## AgScO2 (#166), magnesium dopant on a scandium site (MgSc)
ML-r2SCAN with HSE06 band edges results
remark: further charges may be stable
(0/1-) CTL above the VBM: 0.31 eV

## Na2BiSbSe4 (P21/m), Rh on Sb's site
ML-HSE results
remark: further charges may be stable
(0/1-) CTL above the VBM: 0.64 eV

## BaAl2S4 (#70), fluorine dopant on a sulfur site (FS)
ML-r2SCAN with HSE06 band edges results
remark: further charges may be stable
(0/1-) CTL above the VBM: 3.57 eV

## P2Se3 (#12), selenium-on-phosphorus antisite (SeP)
ML-DD-RSH-CAM results
remark: further charges may be stable
(0/1-) CTL above the VBM: 0.66 eV

## Mg2NF (#141), lithium dopant on a magnesium site (LiMg)
ML-HSE results
remark: further charges may be stable
(0/1-) CTL above the VBM: 0.75 eV

## beta-BeO, lithium dopant on a beryllium site (LiBe)
ML-HSE results
remark: further charges may be stable
(0/1-) CTL above the VBM: 0.91 eV

## Bi7ScTi6O24 (#1), magnesium dopant on a scandium site (MgSc)
ML-r2SCAN with HSE06 band edges results
remark: further charges may be stable
(0/1-) CTL above the VBM: 0.52 eV

## alpha-Li3BO3, silicon dopant on a boron site (SiB)
ML-HSE results
remark: further charges may be stable
(0/1-) CTL above the VBM: 4.93 eV